Estimates, from a fitted model

For each compound: ML-estimated bandgap [eV]; ML-estimated T_m [K]; ML-estimated volume per atom [Å³/atom]
tin lead selenide Sn0.56Pb0.44Se, 0.21 1156 28
Cs2AgBiBr5.5I0.5 (Fm-3m), 2.20 819 37
RbCuB3O6, 2.97 1205 12.5
LaSbSSeO, 1.02 1315 23
Cu2GeTe1.2S1.8, 1.01 963 21
Si0.25Ge0.75S2, 3.42 1075 24
Mo0.69Te0.31Se2, 1.00 1079 24
RuS1.755Se0.195, 1.28 1791 15.0